Rough figures, taken from calculations and perturbed at random

The In_Hf-Sc_Hf complex in monoclinic HfO2 was studied in approximate HSE06, where its ε(0/-1) referenced to the valence band edge equals 0.22 eV.